Estimates, from a fitted model

Panel (b): Ge₀.₉₈Al₀.₀₂O₂, room-temperature ML-estimated fundamental gap 4.21 electron-volts.